# Properties predicted by machine learning for real and hypothetical materials

Calculations on the (110) Sc2SbO surface (Pnma, no. 62) with ML-r²SCAN yield a surface energy of 0.90 J/m².